Estimates, from a fitted model

Each compound, then its ML-estimated bulk modulus K [GPa]
TbO6 | 26.0
CoIrO4 | 213
Cr2SnO4 | 129
MnTaInC (P63/mmc) | 167
Rb2SrClF3 | 31.6
Cl0.02As0.98 | 34.2
Zn0.94Be0.06Te | 52
Cl3SeP | 9.2
Ca1.01Fe0.01Si0.588Sn1.01Ge0.392O5 | 124
Pt5B4 | 222
Al0.995Fe0.005HS2 | 28.6
Ni2S | 139
SbBr | 17.0
Sr0.42Ni4Si6.65Sb5.35 | 99
SrW3O10 | 90
Si2Ru | 199